Estimated by a model fitted to DFT

TiGe2 (001) (Fddd)/NaBiO3 (0001) (R-3)
functional: ML-predicted r²SCAN+rVV10
remark: this method failed a lab check: work of separation
work of separation: 4.11 J/m²

Sr (001) on a LaScO3 (001) (orthorhombic perovskite structure) substrate
functional: ML-predicted r²SCAN+rVV10
remark: this method failed a lab check: a work of adhesion's change between two substrates
work of separation: 0.8 J/m²

P21/m MoTe2(001) on P6/mmm YSi2(11-20)
functional: ML-predicted r²SCAN+rVV10
work of separation: 0.51 J/m²

P42/mnm IrO2(101) on Fd-3m HfMo2(110)
functional: ML-predicted r²SCAN+rVV10
work of separation: 5.1 J/m²

FeCo (110) (Pm-3m)/Ba2ZnAs2 (110) (Ibam)
functional: ML-predicted r²SCAN+rVV10
remark: this method failed a lab check: work of separation
work of separation: 1.2 J/m²

NiAl (111) (Pm-3m)/ZrB2 (11-20) (P6/mmm)
functional: ML-predicted r²SCAN+rVV10
work of separation: 3.98 J/m²

GaAs (110) (F-43m)/BaTiO3 (100) (P4mm)
functional: ML-predicted r²SCAN+rVV10
work of separation: 0.54 J/m²

MgWO4 (010) (P2/c)/CaCrO4 (101) (I4_1/amd)
functional: ML-predicted r²SCAN+rVV10
work of separation: 0.66 J/m²

Na3P (0001) (P6_3/mmc)/CdSe (110) (F-43m)
functional: ML-predicted r²SCAN+rVV10
work of separation: 0.74 J/m²

TiTe2 (0001) (P-3m1)/OsSb2 (010) (Pnnm)
functional: ML-predicted r²SCAN+rVV10
remark: this method failed a lab check: work of separation
work of separation: 0.38 J/m²

ScAl3N4 (010) (Cm) [wurtzite (11-20)]/ZnSnF6 (01-12) (R-3)
functional: ML-predicted r²SCAN+rVV10
work of separation: 2.21 J/m²

P63/mcm Ti5Si3(10-11) on P6/mmm YGa2(0001)
functional: ML-predicted r²SCAN+rVV10
work of separation: 2.78 J/m²

HfRu (100) (Pm-3m)/CoAl (110) (Pm-3m)
functional: ML-predicted r²SCAN+rVV10
work of separation: 4.37 J/m²

Pt (111) (Fm-3m)/ZrPtGe (001) (Pnma)
functional: ML-predicted r²SCAN+rVV10
work of separation: 4.08 J/m²

NiAl (110) on a ZnTiO3 (0001) (ilmenite structure) substrate
functional: ML-predicted r²SCAN+rVV10
remark: this method failed a lab check: a work of adhesion's change between two substrates
work of separation: 1.21 J/m²

Hf (0001) (P6_3/mmc)/Bi2SiO5 (100) (Cmc2_1)
functional: ML-predicted r²SCAN+rVV10
remark: this method failed a lab check: work of separation
work of separation: 5.22 J/m²